compound, theory, remark, density [g/cm3]
non-crystalline 71HfO2–18.1Y2O3–11Nb2O5 (mol%), ML-r2SCAN+rVV10, a learned potential made the glass, 7.5